## bcc molybdenum, isolated Cu solute atom
ML-r²SCAN results
heat of solution from its element: 1.12 eV

## NiMo$_{3}$O$_{6}$(PO$_{4}$)$_{2}$ (No. 11)
ML-r2SCAN+U and HSE06 results
static dielectric constant: 8.8